Estimates, from a fitted model

For each compound: ML-estimated bulk modulus [GPa]; ML-estimated thermal conductivity k [W m⁻¹ K⁻¹]; ML-estimated formation enthalpy [eV/atom]; ML-estimated Debye temperature [kelvin]; ML-estimated volume per atom V₀ [Å³]
MnHg2I6 = 14.8 0.62 -0.46 93.0 38.7
BrClO4 = 11.6 1.78 -0.02 190 17.17
HfPS = 129 6.2 -1.41 375 17.21
K3HSe = 19.0 1.62 -0.92 236 28.0
F12SrV2 (P-1) = 21.7 1.31 -3.04 273 14.15
MgSi2 = 63 15.0 -0.03 462 20.1
Ge7W10 (P63/mcm) = 247 7.6 0.02 360 15.14
Rb4Ba4ZnMo4S19 = 21.2 0.96 -1.30 192 28.2
BiS (P21/c) = 37.7 0.97 -0.30 163 26.7
Sr6P2O11 = 91 1.88 -3.24 413 14.18
BaMgSb2 = 36.3 1.38 -0.85 212 32.5
P4Co2O = 153 9.1 -0.71 528 13.25
NB2C2 = 252 92 -0.47 1293 7.35
Ni2Mo3C = 312 13.7 -0.13 493 12.10
LuFe3 = 120 14.9 -0.14 334 14.90
Cs2Zn2Co2H8C2O7 = 31.7 1.08 -1.11 268 12.70